Sr (111) on MgO (001) by ML-r2SCAN+rVV10 → spacing 3.10 Å
NiCa2F6 (space group C2/m) by ML-r2SCAN → largest spin moment within a sphere 1.70 μB
C2H6KN4O4As (space group Fdd2) by ML-r2SCAN+rVV10 shifted to the HSE06 gap → refractive index at 589 nm (along c) 1.63
Zr2LaF11 (space group Ibam), at 300 K by ML-r2SCAN → median free path (heat carriers) 1.70 nm
Au9Pt3Sn4Ag4Al8Mn2 (space group P-4m2) by ML-r2SCAN → resistivity times mean free path 16.4 ×10⁻¹⁶ Ω m²
KIn3 (space group I-4m2) by ML-r2SCAN → refractive index 5.07
AgK5As2 (space group P6_3/mmc) by ML-r2SCAN+SOC → conduction spin splitting coefficient α 0.0000 eV Å
GaCuTiGe (space group P4/nmm) by ML-r2SCAN → resistivity times mean free path 11.1 ×10⁻¹⁶ Ω m²
Ga7CrBa9O21 (space group I4/mmm), at 300 K by ML-r2SCAN → isochoric heat capacity 2.32 MJ/(m³ K)
Sc6SbSe4 (space group Cmcm) by ML-r2SCAN → cohesive energy 4.86 eV/atom
SnZnCu2O4 (space group P2/m), at 300 K by ML-r2SCAN+U → lattice thermal conductivity in 100 nm grains 6.5 W/(m K)
Fe4Nb3ZrB16 (space group Pm) by ML-PBEsol → Young's modulus 520 GPa
InNiZr2 (space group P2/m) by ML-r2SCAN → interband ε2 (0.5 eV) 64
CdLiKS2 (space group I-4m2) by ML-r2SCAN shifted to the HSE06 gap → Abbe number 14.1
BaFeZr2N4 (space group Cmcm) by ML-r2SCAN → resistivity times mean free path along worst axis 124 ×10⁻¹⁶ Ω m²
RuTi12Nd2Na7O33 (space group P-1) by ML-r2SCAN shifted to the HSE06 gap → onset of direct absorption at 1 per μm 3.27 eV